All results below come from a machine-learned surrogate that estimates what the named method would give; none is a calculation or measurement. Some random noise has been added.

Surrogate r2SCAN bulk-to-interface segregation energy for the ZrGe2/Si(001) interface with interstitial Hf (remark: an idealized interface): -2.16 eV.
Turning to bixbyite Sc2O3 containing Ag substituting for Sc and the Sb-on-Sc substitution as nearest neighbours, the surrogate HSE06 pair binding energy (neutral charge states, negative if unbound) amounts to 5.3 eV.
If you need the relaxed work of adhesion for anti-CdI2-type Ta2C(01-12) coated with NiAl(110), with a sheet density of 1.2e15 O atoms per cm² at the boundary (remark: this method has passed no lab check, and failed one on pairs that react), surrogate r2SCAN+rVV10 gives 1.39 J/m².
The surrogate r2SCAN prediction for the dopant segregation energy of the Sc interstitial at the LaOs2/Si(111) interface (remark: an idealized interface) is -2.6 eV.
What does surrogate HSE06 give for the association energy (energy released on pairing, with all species neutral) of SiGe containing one Ga atom in place of a host Ge atom and Br substituting for Si as nearest neighbours? 1.7 eV.
This section concerns a defect pair in Ge with the Li-on-Ge substitution next to the Cr_i defect, whose binding energy (separated minus paired, all defects neutral) in surrogate HSE06 is about 1.9 eV.
Checked the surrogate r2SCAN+rVV10 film-substrate work of separation (including relaxation, with the impurity remaining on the surface where it is more stable) for Rh(001)/LiNbO3(11-20) (lithium niobate structure) with a sheet density of 6.1e14 F atoms per cm² between film and substrate (remark: this method failed a lab check: a work of adhesion's change between two substrates) and got about 2.16 J/m2.
If surrogate r2SCAN is used for W(110)/FeSi-type RhSi(001) with 5.7 atoms/nm² of Al between film and substrate (remark: not checked against measurements), the resulting work of separation is about 3.0 J/m².
As for the Pd interstitial paired with As at a site normally held by Si at nearest-neighbour distance in SiGe (remark: all defects neutral), the defect-pair binding energy with surrogate HSE06 comes out at 0.7 eV.
